Surrogate-model predictions for known or invented materials:

Calculations on the CaPd2Si(1 0 1) surface (space group I4/mmm) with ML-PBEsol yield a vacuum work function of 2.6 eV.
Calculations on the MgNiAl3(0 1 6) surface (space group P2_1/m) with ML-r2SCAN+rVV10 yield a vacuum work function of 4.1 eV.
Calculations on the (001) surface of C2Sb2Se5 (space group C2/m) with ML-rev-vdW-DF2 yield a vacuum work function of 4.9 eV.
Calculations on the (001) surface of Ba2Ca3Au2 (space group C2/m) with ML-r2SCAN yield a vacuum work function of 2.5 eV.
Calculations on the La2C(1 0 1) surface (space group I4_1/amd) with ML-r2SCAN yield a vacuum work function of 2.4 eV.
With ML-r2SCAN, we obtain for the Co6CdSb(1 1 1) surface (space group Pm-3) a vacuum work function of 4.3 eV.
Calculations on the MgZn4In2Ga4(1 0 1) surface (space group I4/mmm) with ML-r2SCAN yield a vacuum work function of 4.1 eV.
With ML-r2SCAN, we obtain for the Fe3ZnC(11-20) surface (space group R-3m) a vacuum work function of 4.2 eV.
Calculations on the (113) surface of ScNi2Au (space group P4/mmm) with ML-r2SCAN yield a vacuum work function of 4.2 eV.
With ML-r2SCAN, we obtain for the (20-1) surface of BaZn2Ge2 (space group C2/m) a vacuum work function of 2.6 eV.
Calculations on the YBa2Au2(1 0 0) surface (space group P4/nmm) with ML-r2SCAN yield a vacuum work function of 2.6 eV.
With ML-r2SCAN, we obtain for the ordered CaGe1.5Si0.5(01-12) surface (space group R-3m) a vacuum work function of 3.7 eV.